Estimated by a model fitted to DFT

compound, space group, system, method, remark, result
alpha-quartz SiO2, P3221, 1NN complex of substitutional Na on the Si site with I at a site normally held by O, ML-estimated HSE06, shallow levels aren't counted, "0/-1 level, VBM-referenced 3.59 eV"
α-Al2O3, -, Sc on the Al sublattice and the O monovacancy side by side, estimated HSE06, shallow levels aren't counted, transition level above valence band (-1/-2) 7.53 eV
baddeleyite-type HfO2, -, substitutional Sr on the Hf site adjacent to Mn occupying one Hf site, estimated HSE06, shallow levels aren't counted, "-2/-3 level, VBM-referenced 2.36 eV"